| Formula | Space group | Case | Method | Remark | Result |
|---|---|---|---|---|---|
| Sn on β-Ga2O3(100) | - | - | ML-r2SCAN with HSE06 band edges | this method failed a lab check | φ_Bn 0.61 eV |
| Os(0001)/K2NiF4-structured Sr2TiO4(001) | - | - | ML-r2SCAN+rVV10 | this method failed a lab check | work of separation 1.00 J m⁻² |
| Se2PtB2 | Immm | - | ML-r²SCAN | - | bulk modulus 71 GPa |
| Sc3O4Cl | Cmcm | - | ML-HSE06, on the structure from r2SCAN | - | optical dielectric constant ε_∞ calculated with HSE06 3.57 |
| tetragonal NiPr2O4 | I4/mmm | O vacancy diffusion, ion charge: -2, path: the easiest | ML-HSE06 on a learned potential's paths | - | migration barrier E_m 0.60 eV |
| amorphous Al42Ta32Si26 oxide | - | - | ML-r²SCAN | a learned potential made the glass | estimated electronic gap counting tail states 3.78 eV |
| (SiO2)0.798(Y2O3)0.093(ZrO2)0.109 glass | - | - | ML-r²SCAN | a learned potential made the glass | low-frequency dielectric constant 6.83 |
| Sn2SrAs2(100) surface | P42mc | - | ML-r2SCAN+rVV10 | - | IP 4.04 eV |